Surrogate-model predictions

* monoclinic ZrO2, C occupying one O site immediately neighbouring the In_Zr substitutional defect: ML-predicted HSE06 (remark: shallow levels aren't counted) 0/-3 transition level relative to the CBM (downward) 1.97 eV
* wurtzite AlN [P63mc], nearest-neighbor pair of an O_N substitution and Fe substituting for Al: surrogate HSE06 (remark: shallow levels aren't counted) transition level below conduction band (0/-2) 0.18 eV
* germanium, Zn in place of one Ge atom next to Zn substituting for Ge: ML-HSE06 (remark: shallow levels aren't counted) transition level below conduction band (-2/-3) 0.26 eV
* HfZrO4 [Pc], Cd on Zr's site next to a vacancy of Zr, an ordered alloy: estimated HSE06 (remark: shallow levels aren't counted) distance of the -1/-2 level below the conduction band 4.12 eV
* hafnon (HfSiO4), complex of Se occupying one O site and the La-on-Hf substitution at nearest-neighbour separation: ML-estimated HSE06 (remark: shallow levels aren't counted) charge transition level (+5/+4) below the conduction band minimum 7.23 eV
* β-Ga2O3, Cd_Ga substitution beside C in place of one O atom: ML-HSE06 (remark: shallow levels aren't counted) +1/0 level below the conduction band minimum 1.3 eV
* bulk 2H-WS2, nearest-neighbor pair of C on the W site and a C_S substitution: ML-HSE06 (remark: shallow levels aren't counted) -1/-2 transition level relative to the CBM (downward) 0.43 eV
* diamond cubic Si, first-neighbour pair formed by the F interstitial and one Cu atom in an interstitial position: ML-predicted HSE06 (remark: shallow levels aren't counted) energy of the +2/0 transition below the conduction band bottom 0.87 eV
* fluorite CaF2, O at a site normally held by F and interstitial Mn on neighbouring sites: ML-predicted HSE06 (remark: shallow levels aren't counted) charge transition level (+1/0) below the conduction band minimum 4.24 eV
* polar orthorhombic HfO2 [Pca21], substitutional Y on the Hf sublattice next to a Cr interstitial: ML-estimated HSE06 (remark: shallow levels aren't counted) distance of the -1/-2 level below the conduction band 0.97 eV
* 4H-SiC, Cl on C's site next to Cl on C's site: ML-predicted HSE06 (remark: shallow levels aren't counted) energy of the +6/+4 transition below the conduction band bottom 2.54 eV
* tetragonal SrTiO3, H_i defect as a nearest neighbour of the S_O substitutional defect: ML-estimated HSE06 (remark: shallow levels aren't counted) depth of the +7/+5 level below the CBM 2.33 eV
* diamond, complex of the Co interstitial and Mg at a site normally held by C at nearest-neighbour separation: ML-estimated HSE06 (remark: shallow levels aren't counted) distance of the +1/0 level below the conduction band 3.7 eV
* α-Al2O3, La_Al-Ni_Al pair: ML-estimated HSE06 (remark: shallow levels aren't counted) transition level below conduction band (-1/-2) 1.42 eV
* Si2N2O [Cmc21], In substituting for Si as a nearest neighbour of a vacant N site: surrogate HSE06 (remark: shallow levels aren't counted) 0/-1 transition level relative to the CBM (downward) 2.57 eV
* rock-salt MgO, Cl_i-F_i complex: ML-HSE06 (remark: shallow levels aren't counted) distance of the +2/+1 level below the conduction band 6.37 eV
* zinc-blende InP, single As atom replacing In and the Zn-on-In substitution on neighbouring sites: ML-estimated HSE06 (remark: shallow levels aren't counted) depth of the +1/0 level below the CBM 0.46 eV
* wurtzite GaN, F at an interstitial site and substitutional C on the N site side by side: surrogate HSE06 (remark: shallow levels aren't counted) distance of the +4/+2 level below the conduction band 2.84 eV
* quartz (SiO2) [P3221], B_Si-Ca_Si pair: surrogate HSE06 (remark: shallow levels aren't counted) CBM-referenced depth of ε(+1/0) 6.93 eV
* bulk 2H-WSe2, Br atom occupying a Se site paired with K at a W site: ML-predicted HSE06 (remark: shallow levels aren't counted) distance of the -1/-2 level below the conduction band 0.68 eV
* rhombohedral LaAlO3, B replacing a La atom next to substitutional Lu on the La sublattice: surrogate HSE06 (remark: shallow levels aren't counted) distance of the 0/-2 level below the conduction band 0.82 eV
* rutile TiO2, nearest-neighbour configuration of interstitial K and an interstitial C atom: surrogate HSE06 (remark: shallow levels aren't counted) CBM-referenced depth of ε(+3/+2) 1.07 eV
* h-BN [P63/mmc], S on N's site next to interstitial Cl: ML-predicted HSE06 (remark: shallow levels aren't counted) +1/0 thermodynamic level below the CBM 3.58 eV
* C-type Y2O3, substitutional Mg on the Y site in the first coordination shell of N substituting for O: surrogate HSE06 (remark: shallow levels aren't counted) transition level below conduction band (-1/-2) 2.59 eV